1. Ag₃SbSe₂S₂ (C2), point defect Hᵢ: ML-DFT-HSE06 (remark: further charges may be stable) (1+/0) thermodynamic transition level above the valence band edge 1.0 eV
2. Mg₃Te₂Se (Cc), point defect I(Te): ML-DFT-HSE06 (remark: further charges may be stable) (1+/0) thermodynamic transition level above the valence band edge 3.2 eV